Estimates, from a fitted model

For each compound: ML-estimated linear thermal expansion coefficient [10⁻⁶ K⁻¹]; ML-estimated bulk modulus K [gigapascals]
Al$_{4}$TiO$_{8}$: 7.0 166
Mg$_{3}$Mo$_{2}$O$_{9}$: 10.2 62
CdPd4: 12.6 159
SrCoSiO4: 10.6 101
LiAlS2: 9.0 50
NbY$_{2}$O$_{6}$: 9.1 147
Ti$_{0.89}$Nb$_{0.11}$: 9.8 104
CuGa$_{2}$O$_{4}$: 7.9 181
KLa(MoO$_{4}$)$_{2}$: 13.2 65
GeCoS$_{3}$: 13.0 36.2
Tm$_{8}$Nb$_{2}$O$_{17}$: 9.4 147
Ba2LaTaO6: 7.1 130
Na0.1Cd0.9 [P63/mmc]: 30.5 43.2
In$_{4}$SiC$_{4}$: 9.5 104
P2NiSi: 9.0 127
KYbAg$_{2}$Mo$_{4}$O$_{15}$: 10.2 70
Cs3Te2Au2Cl17: 33.8 10.6
Mg$_{3}$Fe$_{2}$Sn$_{3}$O$_{12}$: 7.1 164
CeGa5Pt [P4/mmm]: 14.6 96
V$_{0.06}$La$_{0.94}$Si$_{5.86}$ [Pm$\bar{3}$m]: 10.0 92
Ba$_{0.8}$Sr$_{0.2}$IrO$_{3}$: 10.9 142
Sc4SmSe2: 12.8 70
LiB$_{2}$: 13.6 100
NaCe(WO$_{4}$)$_{2}$: 11.3 94
Nb2Zr4B5: 6.1 190
Zn4Sb2C2O13: 10.0 111
Lu$_{3}$Ga$_{5}$O$_{12}$: 7.7 183
Au$_{6}$Ca$_{2}$Te$_{5}$: 17.1 48.5
Er$_{0.9}$Gd$_{0.1}$: 11.3 44.9
Zr$_{3}$PtO$_{8}$: 6.5 197
CaGa$_{2}$SiO$_{6}$ [R3]: 7.5 130
FeSn$_{5}$Se$_{9}$S$_{2}$: 12.4 35.5